Approximate values from a learned model for real and hypothetical materials (not simulated directly)

Na2Ta4O11 [R-3c], (11-20) surface
functional: ML-r²SCAN+rVV10
ionization potential: 7.11 eV

LaBr3 [P6_3/m], (10-10)-oriented surface
functional: ML-r²SCAN+rVV10
ionization potential: 7.45 eV

Tl2ZnSiTe4 [I-42m], (1 0 2)-oriented surface
functional: ML-r²SCAN
ionization potential: 4.92 eV

KFeMoO5 [Pnna], (0 0 1)-oriented surface
functional: ML-r²SCAN+rVV10
ionization potential: 6.00 eV

YAlSe3 [Cmcm], (0 1 0)-oriented surface
functional: ML-r²SCAN+rVV10
ionization potential: 6.21 eV

Rb3H2I [P-3m1], (01-12)-oriented surface
functional: ML-r²SCAN+rVV10
ionization potential: 4.13 eV

CdIn2SiAs4 [I-42m], (1 0 2)-oriented surface
functional: ML-r²SCAN
ionization potential: 5.23 eV

HgSnTeO6 [P-31c], (0001) surface
functional: ML-r²SCAN+U
ionization potential: 7.59 eV

Rb3NdSb4WO12 [P31m], (10-10)-oriented surface
functional: ML-r²SCAN
remark: 4f levels left out
ionization potential: 4.96 eV

La3FeAl2O9 [C2/m], (2 0 -1)-oriented surface
functional: ML-r²SCAN+U
ionization potential: 5.30 eV

Sr8Hf3Sb4O24 [Pm-3m], (1 0 0)-oriented surface
functional: ML-r²SCAN
ionization potential: 4.81 eV

Ca2MgAsP [Cmc2_1], (1 3 0)-oriented surface
functional: ML-r²SCAN+rVV10
ionization potential: 3.73 eV

NaScO2 [R-3m], (12-32)-oriented surface
functional: ML-r²SCAN
ionization potential: 4.85 eV

ordered CdSe0.875S0.125 [F-43m], (1 0 0)-oriented surface
functional: ML-r²SCAN+rVV10
ionization potential: 5.77 eV

ZnAl3GeN5 [P2_1], (1 0 -1)-oriented surface
functional: ML-r²SCAN
ionization potential: 5.62 eV

BiSi2Se6 [C2], (0 0 1)-oriented surface
functional: ML-r²SCAN+rVV10
ionization potential: 5.72 eV